Surrogate-model predictions

Within estimated HSE06, P on N's site next to W on Ga's site in wurtzite GaN is found to have a defect-pair binding energy for P_N(0) + W_Ga(+1) → P_N–W_Ga(+1) of 0.45 eV. Within surrogate HSE06, a nearest-neighbor pair of an O_As substitution and Be at a B site in zinc-blende BAs is found to have a Fermi-level-dependent binding energy at the conduction band's bottom of 0.75 eV.